# Surrogate-model predictions

We ran an ML model of the study of a defect (r2SCAN, against HSE06's band edges) on interstitial H in Ag2BeSiTe4 in I-4, tetragonal (remark: further charges may be stable) and found that its E_f(defect) at EF = (EV + EC)/2 for the most favorable chemical potentials is 1.5 eV.